Machine-learning estimates, not calculations

TaAs2 (10-1)/Cr2O3 (0001) was studied in estimated r2SCAN+rVV10 (remark: this method failed a lab check: work of separation), where its ideal work of separation (W_sep) equals 0.83 J/m2.
NaI (100)/TiO2 (100) (P42/mnm) was studied in estimated r2SCAN+rVV10, where its ideal work of separation (W_sep) equals 0.42 J/m2.
NiGe (001)/hexagonal CdS (10-10) was studied in estimated r2SCAN+rVV10 (remark: this method failed a lab check: work of separation), where its ideal work of separation (W_sep) equals 0.86 J/m2.
Within estimated r2SCAN+rVV10, SiC2N4 (100)/Sr4P2O (001) is found to have an ideal work of separation (W_sep) of 0.75 J/m2.
Nb3Si2 (100)/RbBr (110) was studied in estimated r2SCAN+rVV10 (remark: this method failed a lab check: work of separation), where its ideal work of separation (W_sep) equals 0.88 J/m2.
PaIr3 (100)/CaAg (001) was studied in estimated r2SCAN+rVV10, where its ideal work of separation (W_sep) equals 3.26 J/m2.
Within estimated r2SCAN+rVV10, FePt (101)/LuIr2 (111) is found to have an ideal work of separation (W_sep) of 4.17 J/m2.
K2HgO2 (001)/Ag2ZnSnS4 (001) was studied in estimated r2SCAN+rVV10, where its ideal work of separation (W_sep) equals 0.58 J/m2.
Within estimated r2SCAN+rVV10, Nb (110)/ZrSiO4 (110) (remark: this method failed a lab check: work of separation) is found to have an ideal work of separation (W_sep) of 1.72 J/m2.
Within estimated r2SCAN+rVV10, Al (100)/CaZnF4 (001) (remark: this method failed a lab check: work of separation) is found to have an ideal work of separation (W_sep) of 0.76 J/m2.
Within estimated r2SCAN+rVV10, YNi2 (111)/RuAl (100) is found to have an ideal work of separation (W_sep) of 4.28 J/m2.
Im-3m Nb(100) on Cmcm VB(010) was studied in estimated r2SCAN+rVV10, where its ideal work of separation (W_sep) equals 5.02 J/m2.
CdO (100)/Ge2ON2 (110) was studied in estimated r2SCAN+rVV10, where its ideal work of separation (W_sep) equals 1.63 J/m2.
NbSb2 (20-1)/InTe (110) was studied in estimated r2SCAN+rVV10, where its ideal work of separation (W_sep) equals 0.81 J/m2.
PbTi3O7 (001)/hexagonal ZnS (0001)A was studied in estimated r2SCAN+rVV10, where its ideal work of separation (W_sep) equals 1.01 J/m2.
Within estimated r2SCAN+rVV10, NbRh3 (100)/Sc2S3 (001) (remark: this method failed a lab check: work of separation) is found to have an ideal work of separation (W_sep) of 1.94 J/m2.